Task: estimate the ML-r2SCAN result for a (131)-oriented surface of Bi2GeSe5 in C2/c, monoclinic (from the bulk band edges).
Answer: ionization potential 5.62 eV

Q: What does ML-r2SCAN give for a neutral missing P atom (V_P) in Sc3Ni20P6 in Fm-3m, cubic (P-rich)?
A: The defect formation enthalpy ΔH_f is 3.18 eV.

Task: estimate the ML-HSE06 result for SiO2–Y2O3–Ta2O5 glass (91.3 mol% SiO2, 6 mol% Y2O3, 2.7 mol% Ta2O5) (remark: a learned potential made the glass).
Answer: predicted band gap including tail states 5.79 eV

Q: What does ML-r²SCAN+rVV10 with HSE06 band edges give for Cu-site Ba (Ba_Cu) in Cu3TaTe4 in P-43m, cubic (remark: further charges may be stable)?
A: The ε(+/0) − E_v is 1.31 eV.

Q: What does ML-r2SCAN give for the (118) surface of Eu2Ti2P2OF2 in I4/mmm?
A: The surface energy γ is 0.97 J m-2.

Task: estimate the ML-r²SCAN+rVV10 result for a (112)-oriented surface of Sr3Pd3Zn in Cmcm, orthorhombic.
Answer: surface energy γ 0.86 J m-2

Task: estimate the ML-r²SCAN+rVV10 with HSE06 band edges result for I41/amd Mo2N(100) on F-43m AlP(110) (remark: this method failed a lab check).
Answer: electron barrier height 0.75 eV

Q: What does an ML model of the study of adsorption in HSE06+D4 (starting from r²SCAN+rVV10's structures) give for a (210)-oriented surface of Si2BAs in P-43m, cubic?
A: The E_ads of CO (HSE06+D4) is -1.32 eV.

Task: estimate the ML model of the study of a defect (r²SCAN, against HSE06's band edges, with one trapped carrier's self-interaction removed) result for a H interstitial (H_i) in Ca3Ga4O9 in Cmm2, orthorhombic (remark: further charges may be stable).
Answer: defect formation energy for a midgap Fermi level, minimized over the allowed atomic chemical potentials 0.03 eV

Q: What does ML-r²SCAN+U+rVV10 give for MoCl4 in P-1, triclinic (at 300 K)?
A: The isotopically pure lattice thermal conductivity is 1.56 W/mK.

Q: What does ML-r2SCAN give for Gd2ZrIn6GaFe in Pm-3m, cubic?
A: The resistivity ρ at 300 K is 32.8 μΩ-cm.

Task: estimate the ML-r²SCAN+rVV10, without spin-orbit coupling, averaged at 300 K, over all directions result for BeTiSb2 in I-42d, tetragonal.
Answer: average hole effective mass 0.51 mₑ